# Machine-learning estimates for materials that may not exist

formula  symmetry  theory  effective mass of electrons [m0]
Sn3Cs2TeBr12  P4/ncc  ML-r2SCAN+rVV10  0.57
Si3Pt3Se4O8  C2/m  ML-r2SCAN+rVV10  0.67
MoBa3As4O16  P63/m  ML-r2SCAN+U  4.0
MnDy2Se4  Fd-3m  ML-r²SCAN  0.46